Estimates, from a fitted model

# ML-estimated bandgap [eV]; ML-estimated volume per atom [Å³]; ML-estimated heat conductivity [W/(m K)]; ML-estimated melting point T_m [K]
K2Ag2SiS4 is 3.10 24.2 0.55 1100
Na2TeI6 is 1.60 39.4 0.491 690
CdSbS3 is 1.91 23.5 0.86 920
K3HC2N4 is 4.69 16.00 2.35 830
Ga0.91In0.09As0.76Sb0.24 is 0.86 24.5 7.0 1200
CaSc2B2O7 is 6.11 10.94 6.1 1800
In0.1Ga0.9As is 1.26 23.1 11.9 1300
KCd0.92Zn0.08Cl3 is 5.01 26.1 0.84 710
SrAg2Se2O8 (R-3m) is 3.07 14.49 0.98 930
Cd3MoN4 is 1.89 14.99 8.6 1500
K2Te4HgSi is 1.40 33.1 0.54 930
Tm0.85Yb0.15VO4 is 3.70 13.01 6.0 2000
PrYS3 (Pnma) is 2.29 23.3 1.48 1900
Sn0.62Ge0.38Se is 0.95 25.4 0.87 900
Mg0.6Zn5.4PtO8 is 2.62 11.09 4.11 1700
InMo2H11O13 is 4.09 10.47 1.60 610